Estimated by a model fitted to DFT

Formula  Functional  Work of separation W_sep [J/m2]
monoclinic Ta2Se3(10-1) with a cubic PdCu3(100) overlayer  surrogate r2SCAN+rVV10  1.35